formula & symmetry & case & functional & remark & result \\
\hline
HgAs2S4 bilayer & - & - & ML-r2SCAN+rVV10 & this method failed a lab check & work of adhesion (Wad) 0.376 J/m² \\
ZnBa2Ge2(100) slab & C2/m, No. 12 & - & ML-r²SCAN & - & surface energy 0.55 J/m² \\
Ti4FeCo10In5 & R-3m & - & ML-r²SCAN & - & formation energy from the elements -0.20 eV per atom \\
ReGa3In3AlSb & P-62m, No. 189 & - & ML-r2SCAN+rVV10 & - & estimated bandgap 0.00 eV \\
Cd3La3Ge2SbO14(10-10) slab & P321, No. 150 & from the bulk band edges & ML-HSE & - & ionization energy 7.52 eV \\
AlAs0.625P0.375/AlAs0.75P0.25 heterostructure on GaAs(001) & - & - & ML-HSE06+SOC & this method failed a lab check & barrier height for electrons going from the first layer to the second layer 0.05 eV \\
Sn2MgBa3O8 & C2/c, No. 15 & - & ML-r²SCAN & without LO-TO splitting & ω_max(Γ) 733 cm-1 \\
WTmB4 & P-1, No. 2 & neutral vacant Tm site, Tm-rich conditions & ML-r²SCAN & - & E_f 4.59 eV \\
Sr2Ge(001) on MgGeP2(001) & - & - & ML-r2SCAN+rVV10 & this method failed a lab check & ideal work of separation (W_sep) 1.66 J/m² \\
UTa2OS6Cl6 & P-1 & (-111) surface, from the bulk band edges & ML-r²SCAN & - & ionization energy 6.07 eV \\
a-W74Al26 & - & - & ML-r²SCAN & a learned potential made the glass; the modulus is about 15% above a fully relaxed glass's & Young's modulus E 212 GPa \\
MgSrBaN2 & Cmc21, No. 36 & temperature: 300 K & ML-r2SCAN+rVV10 & - & κL (isotopically pure) 4.0 W m-1 K-1 \\